## HfPbS3 (Cmcm)
ML-r²SCAN+rVV10 results
me*: 0.62 m_e

## FeO6ScSr3 (R-3c)
ML-r²SCAN+U results
me*: 17.0 m_e

## BaBr3Li (C2/c)
ML-r²SCAN+rVV10 results
me*: 0.75 m_e

## Cl9F3FrLi3W2 (P21/c)
ML-r²SCAN+U+rVV10 results
me*: 23.9 m_e

## CaTe4Y2 (P2/m)
ML-r²SCAN+rVV10 results
me*: 0.38 m_e

## YTa3O9 (R3)
ML-DFT (r2SCAN) results
me*: 1.51 m_e

## LiMg4Be2AlSe8 (P-1)
ML-DFT (r2SCAN) results
me*: 0.28 m_e

## Be2H9Na3Zn (Immm)
ML-DFT (r2SCAN) results
me*: 0.61 m_e

## FeKNpO6 (P-31c)
ML-r²SCAN+U results
me*: 17.2 m_e

## MnNb2Fe7Se12 (P2221)
ML-DFT (r2SCAN) results
me*: 3.7 m_e

## Be2C3Si2 (P42/nmc), carriers: both
ML-HSE06 with spin-orbit coupling where it matters, over all directions results
me*: 0.33 m_e

## K2Cl3I (C2/m)
ML-r²SCAN+rVV10 results
me*: 1.58 m_e

## BIn3N4 (Cm)
ML-DFT (r2SCAN) results
me*: 0.152 m_e

## CsC2AsH6P2 (P1)
ML-DFT (r2SCAN) results
me*: 0.98 m_e

## Li12MgO34Se8Zn3 (Cc)
ML-r²SCAN+rVV10 results
me*: 0.66 m_e

## Hf3Al3Ga2Sb3O21 (P42nm)
ML-DFT (r2SCAN) results
me*: 0.47 m_e

## Br4C6O2Rb (P212121)
ML-DFT (r2SCAN) results
me*: 6.3 m_e

## Sb2C2IBr3N2O4 (P-1)
ML-r²SCAN+rVV10 results
me*: 2.77 m_e

## Ba2CoCs2F12Ni2 (P-1)
ML-r²SCAN+U results
me*: 29 m_e

## ThZrO4 (P-4m2)
ML-DFT (r2SCAN) results
me*: 1.18 m_e

## Cs2GaOSb (P21/m)
ML-r²SCAN+rVV10 results
me*: 0.52 m_e

## Ag2Ni2O9RuV (P21)
ML-r²SCAN+U results
me*: 3.5 m_e

## Ca2O6SSe (Fdd2)
ML-r²SCAN+U results
me*: 2.50 m_e

## Cl3FeFr (P63/mmc)
ML-r²SCAN+U+rVV10 results
me*: 15.8 m_e

## IrLu2MgO6 (P21/c)
ML-DFT (r2SCAN) results
me*: 9.9 m_e

## Cs3LiGe4 (Pnma)
ML-DFT (r2SCAN) results
me*: 0.81 m_e

## F6K2Te (P42/mnm)
ML-DFT (r2SCAN) results
me*: 2.56 m_e

## Sc3TeCl7 (P3m1)
ML-r²SCAN+rVV10 results
me*: 2.50 m_e

## CsGeS4Y (P21), carriers: electrons
ML-HSE06 without spin-orbit coupling, over all directions results
me*: 1.21 m_e

## CoBr2·6H2O (C2/m)
ML-r²SCAN+U results
me*: 24.3 m_e

## B6Ba7O18Sn (R-3)
ML-DFT (r2SCAN) results
me*: 0.73 m_e

## Ca7SBr12 (R-3)
ML-r²SCAN+rVV10 results
me*: 0.78 m_e